Mg3RuO2(AlO3)2 (space group C2/m) by ML-r²SCAN+U (remark: without LO-TO splitting) -> highest zone-center phonon frequency 805 cm-1
GeTe (space group Imm2) by ML-r²SCAN+rVV10 (remark: without LO-TO splitting) -> highest zone-center phonon frequency 164 cm-1
Er2SiO4Se (space group Pbcm) by ML-r2SCAN (remark: without LO-TO splitting) -> highest zone-center phonon frequency 1000 cm-1
ZnAlPSe (space group R3m) by ML-HSEsol (remark: without LO-TO splitting) -> highest zone-center phonon frequency 439 cm-1
RbTlGeSe4 (space group I4/m) by ML-r²SCAN+rVV10 (remark: without LO-TO splitting) -> highest zone-center phonon frequency 292 cm-1
CuAl3P2Te2 (space group P-4m2) by ML-r2SCAN (remark: without LO-TO splitting) -> highest zone-center phonon frequency 439 cm-1
bismuth nickel scandium oxide BiNi2ScO6 (space group R3) by ML-r²SCAN+U (remark: without LO-TO splitting) -> highest zone-center phonon frequency 619 cm-1
K3GaGeO5 (space group Pna21) by ML-r2SCAN (remark: without LO-TO splitting) -> highest zone-center phonon frequency 830 cm-1
cesium hafnium fluoride Cs2HfF6 (space group Pm) by ML-r²SCAN0 (remark: without LO-TO splitting) -> highest zone-center phonon frequency 590 cm-1
K2CrH2F8 (space group P2_1/c) by ML-r²SCAN+U (remark: without LO-TO splitting) -> highest zone-center phonon frequency 3293 cm-1
Cd4B6O13 (space group I-43m) by ML-r²SCAN+U (remark: without LO-TO splitting) -> highest zone-center phonon frequency 1078 cm-1
Cs3Pd intermetallic (space group P-4m2) by ML-r2SCAN (remark: without LO-TO splitting) -> highest zone-center phonon frequency 124 cm-1
Mg2Ge7P6S22 (space group P21/c) by ML-r²SCAN+rVV10 (remark: without LO-TO splitting) -> highest zone-center phonon frequency 591 cm-1
Cs3Sr2UTe6 (space group C2/m) by ML-r²SCAN+rVV10 (remark: without LO-TO splitting) -> highest zone-center phonon frequency 153 cm-1
Ce3NiMg3Ge2 (space group P21/c) by ML-r2SCAN (remark: without LO-TO splitting) -> highest zone-center phonon frequency 269 cm-1
potassium aluminum indium fluoride K2AlInF8 (space group P2_1) by ML-r2SCAN (remark: without LO-TO splitting) -> highest zone-center phonon frequency 660 cm-1
BaInF5 (space group C2/c) by ML-r2SCAN (remark: without LO-TO splitting) -> highest zone-center phonon frequency 517 cm-1
ZrCS3 (space group Pna2_1) by ML-r²SCANh (remark: without LO-TO splitting) -> highest zone-center phonon frequency 1157 cm-1
silver yttrium selenide AgYSe2 (space group P2_12_12_1) by ML-r²SCANh (remark: without LO-TO splitting) -> highest zone-center phonon frequency 219 cm-1
Ba2ScO3F (space group I4mm) by ML-r2SCAN (remark: without LO-TO splitting) -> highest zone-center phonon frequency 532 cm-1
Ta4CuP (space group P4/mcc) by ML-r2SCAN (remark: without LO-TO splitting) -> highest zone-center phonon frequency 374 cm-1
europium tantalum oxide EuTaO4 (space group P2/c) by ML-r2SCAN (remark: without LO-TO splitting) -> highest zone-center phonon frequency 803 cm-1
barium rhodium tin oxide BaRhSnO6 (space group Pnma) by ML-r2SCAN (remark: without LO-TO splitting) -> highest zone-center phonon frequency 702 cm-1
magnesium iron vanadium oxide Mg3Fe4V6O24 (space group P1) by ML-r²SCAN+U (remark: without LO-TO splitting) -> highest zone-center phonon frequency 976 cm-1